ML-r²SCAN+rVV10 gives amorphous zirconium gallium oxide (Zr0.65Ga0.35O1.825) (remark: a learned potential made the glass) a modulus of elasticity of 131 GPa.

ML-DFT-r2SCAN predicts that the (010) surface of Co4Ni8Pt (C2/m) has a surface formation energy of 2.38 J/m².

ML-r²SCAN+rVV10 with HSE06 band edges predicts that the single-layer SnO/Rh(111) interface (remark: this method failed a lab check) has an electron Schottky barrier of 1.81 eV.

ML-DFT-r2SCAN gives amorphous Si89B11 oxide (remark: a learned potential made the glass) a static dielectric constant of 3.69.

ML-r²SCAN on a learned potential's paths gives migration of the radium vacancy in cubic RaZrO3 (Pm-3m, No. 221) (ion charge: 2, path: the easiest) a migration barrier of 4.44 eV.

ML-HSE06 on a learned potential's paths gives Tl migration by the vacancy mechanism in TlSeO3 (P21/c) (charge: 2, path: the easiest) a migration barrier of 0.64 eV.

ML-DFT-r2SCAN gives monoclinic YScAg2SO3 (P2/m, No. 10) a predicted bandgap energy of 1.83 eV.

ML-r²SCAN+rVV10 with HSE06 band edges predicts that a rhombohedral TeO3(11-20)/cubic CdTe(110) heterostructure has a band offset VBM(TeO3) − VBM(CdTe) of -2.92 eV.